Estimates, from a fitted model

# ML-estimated thermal expansion coefficient [10⁻⁶/K]; ML-estimated Young's modulus [GPa]
Ti0.9Nb0.1O0.0021 is 9.9, 103
GdO13 is 23.5, 28.7
Rb4TeSeO7 is 31.4, 38.7
Y3LuSiO8 is 7.7, 182
K0.1Na0.9H [Fm-3m, no. 225] is 50.1, 37.0
arsenic monoxide is 33.7, 27.1
In0.95Cd0.05Se is 10.6, 38.1
NaGaZr2O6 is 8.7, 192